Learned estimates of DFT results for real and hypothetical materials (not simulated directly):

We ran ML-RPBE on the (112) facet of Nb2Rh3Zn (P4/mmm, #123) and found that its adsorption energy of O by RPBE is -1.64 eV.
We ran ML-DFT-r2SCAN on a neutral vacant K site in KAl3Ge (P4/nmm, #129) (K-rich regime) and found that its formation energy is 1.44 eV.
We ran ML-r²SCAN+rVV10 on P63/m AcBr3(11-20) on Fm-3m Cs2TeCl6(100) (remark: this method failed a lab check) and found that its work of separation is 0.17 J/m².
We ran ML-DFT-r2SCAN on the (001) facet of ZnB4W6Au3 (C2/m, #12) and found that its work function is 4.57 eV.
We ran an ML model of a learned potential on amorphous Sb68W32 oxynitride with 35% N and found that its density is 5.41 g/cm³.
When Al0.3125Ga0.6875As/In0.5625Al0.4375As on GaAs(001) is calculated with ML-HSE06+SOC (remark: this method failed a lab check), the electron barrier from the first layer into the second is -0.23 eV.
We ran ML-DFT-r2SCAN on ordered Cu2Ge0.25Si0.75O4 (Pm, #6) and found that its bulk modulus is 91 GPa.
We ran ML-r²SCAN, quasi-harmonic to first order on Zr6SnC4 (Cmcm, #63) and found that its mean linear thermal expansion at 300 K by r2SCAN is 6.3 10⁻⁶/K.
When Hf2N2Se (P-3m1, #164) is calculated with ML-DFT-r2SCAN, the static dielectric constant is 21.6.
We ran ML-r²SCAN with HSE06 band edges on F on the S site in Sn3Ir2S3 (R-3, #148) (growth conditions giving the lowest defect formation energy) (remark: further charges may be stable) and found that its formation energy with Fermi level in mid gap is 1.84 eV.
When Sb3Pd on amorphous ZrO2 with 4.5 O/nm² between them is calculated with ML-DFT-r2SCAN (remark: a learned potential made the glass), the unrelaxed work of separation is 2.12 J/m².
We ran ML-r²SCAN+rVV10 on CsBeVS3 (P63/mmc, #194) (temperature: 300) and found that its mean lattice thermal conductivity with one isotope of each element at 300 K by the Boltzmann equation in r2SCAN is 5.5 W/(m K).